Calculated results with some random noise added

Compound	Space group	System	Method	Remark	Result
bixbyite In2O3	-	complex of Si at an In site and a Zn_In substitution	approximate HSE06	the host may rearrange around Si_In–Zn_In(+2); the host may rearrange around Zn_In(+1)	binding energy associated with Si_In(+1) + Zn_In(+1) → Si_In–Zn_In(+2) 0.74 eV
θ-Al2O3	-	substitutional Hf on the Al sublattice paired with a missing O atom	approximate HSE06	-	reaction energy gain for Hf_Al(+1) + v_O(0) → Hf_Al–v_O(+1) -0.41 eV
orthorhombic Si2N2O	-	B on Si's site next to N on O's site	approximate HSE06	-	binding energy (positive if they attract) (Fermi level at the conduction band's bottom) -1.55 eV
4H-SiC	-	O-on-C substitution in the first coordination shell of Ti occupying one Si site	approximate HSE06	-	pair binding energy at total charge 0 1.2 eV
monoclinic HfO2	P21/c	Mg on Hf's site next to Si on Hf's site	approximate HSE06	some electrons of Mg_Hf–Si_Hf(-4) may be the host's own; Mg_Hf–Si_Hf(-4) may not be converged; some electrons of Si_Hf(-2) may be the host's own	fixed-charge binding energy for Mg_Hf(-2) + Si_Hf(-2) → Mg_Hf–Si_Hf(-4) -0.35 eV
HfZrO4	Pc	nearest-neighbor pair of W at a Hf site and substitutional Ga on the Hf sublattice, an ordered alloy	approximate HSE06	some electrons of Ga_Hf–W_Hf(-7) may be the host's own; Ga_Hf–W_Hf(-7) may not be converged; the host may rearrange around Ga_Hf–W_Hf(-7); some electrons of Ga_Hf(-3) may be the host's own; the host may rearrange around Ga_Hf(-3); some electrons of W_Hf(-4) may be the host's own; a level of Ga_Hf–W_Hf may be missing	binding energy of the -7 complex -0.21 eV
crystalline InGaZnO4, with Ga and Zn ordered in rows	-	first-neighbour pair formed by Sn occupying one In site and a single Hf atom replacing In	approximate HSE06	-	fixed-charge binding energy for Hf_In(+1) + Sn_In(+1) → Hf_In–Sn_In(+2) -0.25 eV
rhombohedral LaAlO3	-	Ca_La-Sr_La pair	approximate HSE06	-	binding energy (positive if they attract) (Fermi level at the conduction band's bottom) 0.55 eV
wurtzite GaN	-	vacancy left by a missing Ga atom with Cd substituting for Ga as its nearest neighbour	approximate HSE06	Cd_Ga–v_Ga(0) can rearrange into a lower defect; the host may rearrange around Cd_Ga–v_Ga(0); Cd_Ga–v_Ga can rearrange into a lower defect	binding energy with pair and constituents neutral 1.52 eV
wurtzite AlN	-	Ge on the Al site paired with a Hf_Al substitution	approximate HSE06	-	complex binding energy for total charge -2 1.32 eV
zinc-blende GaAs	F-43m	Be_Ga-V_As complex	approximate HSE06	v_As can rearrange into a lower defect	binding energy (positive if they attract) (Be_Ga(-1) + v_As(+1) → Be_Ga–v_As(0)) 0.51 eV
bromellite (BeO)	-	B on Be's site next to F on O's site	approximate HSE06	B_Be–F_O(-4) can rearrange into a lower defect; B_Be–F_O(-4) may not be converged; B_Be–F_O can rearrange into a lower defect	energy released by the reaction B_Be(-3) + F_O(-1) → B_Be–F_O(-4) 2.07 eV
rock-salt MgO	-	B on Mg's site next to Ga on Mg's site	approximate HSE06	-	binding energy associated with B_Mg(+1) + Ga_Mg(+1) → B_Mg–Ga_Mg(+2) -0.24 eV
silicon	-	nearest-neighbour pair of the Ga-on-Si substitution and one Al atom in place of a host Si atom	approximate HSE06	-	neutral-state association energy 0.95 eV
zinc-blende GaSb	F-43m	Si_Sb-Zn_Ga pair	approximate HSE06	-	charge-neutral pair binding energy -0.36 eV
β-Ga2O3	-	Li on the Ga sublattice with one Zn atom in place of a host Ga atom as its nearest neighbour	approximate HSE06	-	energy lowering upon pairing, Li_Ga(-2) + Zn_Ga(-1) → Li_Ga–Zn_Ga(-3) -1.21 eV
In0.5Ga0.5As, with In and Ga in alternate (001) planes (the real alloy is mostly random)	-	V_As vacancy paired with a V_In vacancy	approximate HSE06	v_In can rearrange into a lower defect	binding energy (positive if they attract) (Fermi level at the valence band's top) 1.46 eV
diamond (C)	-	complex of an As atom occupying a C site and N substituting for C	approximate HSE06	-	pair binding energy (As_C(+1) + N_C(-1) → As_C–N_C(0)) 2.35 eV
hexagonal BN	-	complex of a B vacancy and a missing N atom	approximate HSE06	v_B can rearrange into a lower defect	energy gain upon v_B(-1) + v_N(0) → v_B–v_N(-1) 5.65 eV
α-quartz SiO2	-	F occupying one O site as a nearest neighbour of substitutional B on the Si site	approximate HSE06	-	binding energy for E_F pinned at the valence band's top 1.35 eV
cubic Sc2O3	-	Si atom occupying a Sc site next to an extra, interstitial H atom	approximate HSE06	-	defect-pair binding energy for Si_Sc(-1) + H_i(-1) → Si_Sc–H_i(-2) -0.48 eV
monoclinic ZrO2	-	substitutional Ga on the Zr sublattice beside Ga on the Zr site	approximate HSE06	-	binding energy of the complex formed via Ga_Zr(-1) + Ga_Zr(-1) → Ga_Zr–Ga_Zr(-2) -0.31 eV
zircon-type HfSiO4	-	nearest-neighbour configuration of one P atom in place of a host Si atom and a vacancy left by a missing Hf atom	approximate HSE06	P_Si–v_Hf can rearrange into a lower defect	binding energy of the neutral pair 5.58 eV
litharge-type SnO	-	N on O's site next to a vacancy of Sn	approximate HSE06	-	pair binding energy (N_O(-1) + v_Sn(-2) + 2 h⁺ → N_O–v_Sn(-1)) -0.22 eV